Predictions of a model fitted to DFT for possibly hypothetical materials (not calculations)

formula	space group	case	method	remark	result
CsKCd2BrF5	Pmc21	(100) surface	ML-r2SCAN+rVV10	-	E_surf 0.48 J/m2
P21/c SrBiO3(10-1) on I-42d CuGaS2(110)	-	-	ML-r2SCAN+rVV10 with HSE06 band edges	-	valence band discontinuity ΔE_v (positive if higher in the film) -0.24 eV
Al1 Be1 Ge1 N3	No. 9	N-site vacancy	ML-r2SCAN with HSE06 band edges	further charges may be stable	(0/-) defect level above the top of the valence band 4.10 eV
BaCo2S3	Cmcm	Ba vacancy	ML-HSE06 hybrid DFT	further charges may be stable	(0/-) defect level above the top of the valence band 0.23 eV